R-3m KLuS2(0001) on Fd-3m C(110), fit 2
functional: ML-r2SCAN+rVV10
potential step due to the interface dipole: -3.2 eV

tetragonal AgAlSe2 (110)/hexagonal MoTe2 (0001) stack
functional: ML-r2SCAN+rVV10
potential step due to the interface dipole: 0.2 eV

Fm-3m ErSb(100) on P-3m1 Ge2Sb2Te5(0001)
functional: ML-r2SCAN+rVV10
potential step due to the interface dipole: -0.1 eV

Ibam SiS2(100) on P-3m1 Ag2BaS2(0001)
functional: ML-r2SCAN+rVV10
potential step due to the interface dipole: -0.7 eV

cubic BaZrO3 (110)/orthorhombic Cu2ZnSiS4 (010) stack
functional: ML-r2SCAN+rVV10
potential step due to the interface dipole: -0.9 eV

Fm-3m HfB12(110) on Fm-3m SrO(100)
functional: ML-r2SCAN+rVV10
potential step due to the interface dipole: 3.9 eV

orthorhombic InGaN2 (100) [wurtzite (11-20)]/orthorhombic KNbO3 (010) stack
functional: ML-r2SCAN+rVV10
potential step due to the interface dipole: 0.6 eV

rhombohedral Bi (0001)/cubic GaP (110) stack
functional: ML-r2SCAN+rVV10
potential step due to the interface dipole: -0.6 eV

cubic BaO (100)/rhombohedral Cs2O (0001) stack
functional: ML-r2SCAN+rVV10
potential step due to the interface dipole: 0.2 eV

tetragonal Zr3Te (101)/orthorhombic CoAsS (010) stack
functional: ML-r2SCAN+rVV10
potential step due to the interface dipole: -1.5 eV

Pmn21 AgCu2PS4(010) on C2/m As2Te3(001)
functional: ML-r2SCAN+rVV10
potential step due to the interface dipole: 0.3 eV

cubic CsPbCl3 (110)/orthorhombic Zn2SnO4 (100) [spinel (110)] stack
functional: ML-r2SCAN+rVV10
potential step due to the interface dipole: 0.0 eV

hexagonal LiO (0001)/cubic Rb2O (111) stack
functional: ML-r2SCAN+rVV10
potential step due to the interface dipole: 0.6 eV

orthorhombic BeSiN2 (010)/tetragonal Ca4As2O (001) stack
functional: ML-r2SCAN+rVV10
potential step due to the interface dipole: 1.3 eV

P-6m2 TaN(10-10) on P-421m BaTe3(001)
functional: ML-r2SCAN+rVV10
potential step due to the interface dipole: 0.3 eV

cubic TiN (100)/cubic Dy2O3 (110) stack, fit 2
functional: ML-r2SCAN+rVV10
potential step due to the interface dipole: 1.1 eV